Estimated by a model fitted to DFT

{"compound": "film of Ru(10-10) on Ag2BaSnSe4(010)", "method": "surrogate r2SCAN+rVV10", "remark": "this method failed a lab check: work of separation", "work of separation (WoS) [J/m²]": 2.26}
{"compound": "film of Cd(10-11) on PtGe2(010)", "method": "surrogate r2SCAN+rVV10", "work of separation (WoS) [J/m²]": 1.69}
{"compound": "film of Ta2N(10-10) on Cu2GeTe3(010)", "method": "surrogate r2SCAN+rVV10", "work of separation (WoS) [J/m²]": 2.25}
{"compound": "Pm-3m Sr3SnO(100) on F-43m CuBr(110)", "method": "surrogate r2SCAN+rVV10", "remark": "this method failed a lab check: work of separation", "work of separation (WoS) [J/m²]": 1.3}
{"compound": "film of β-W(111) on cubic HfO2(111)", "method": "surrogate r2SCAN+rVV10", "remark": "this method failed a lab check: work of separation", "work of separation (WoS) [J/m²]": 2.53}
{"compound": "film of GaAs(111)A on AgCuS(001)", "method": "surrogate r2SCAN+rVV10", "work of separation (WoS) [J/m²]": 1.72}
{"compound": "film of Ta2Si(112) on HgF2(111)", "method": "surrogate r2SCAN+rVV10", "remark": "this method failed a lab check: work of separation", "work of separation (WoS) [J/m²]": 3.52}
{"compound": "film of MgRh2O4(111) on Na2PtO2(011)", "method": "surrogate r2SCAN+rVV10", "work of separation (WoS) [J/m²]": 2.04}
{"compound": "Ce(111)–SiO2(111) (α-cristobalite structure) interface", "method": "surrogate r2SCAN+rVV10", "remark": "this method failed a lab check: a work of adhesion's change between two substrates", "interfacial cleavage energy [J/m²]": 1.55}
{"compound": "film of BP(110) on CeO2(110)", "method": "surrogate r2SCAN+rVV10", "work of separation (WoS) [J/m²]": 1.08}
{"compound": "film of CrB4(101) on LaRu2(100)", "method": "surrogate r2SCAN+rVV10", "work of separation (WoS) [J/m²]": 3.43}
{"compound": "film of PdCoO2(01-12) on Ba2BiSbO6(10-14)", "method": "surrogate r2SCAN+rVV10", "remark": "this method failed a lab check: work of separation", "work of separation (WoS) [J/m²]": 1.17}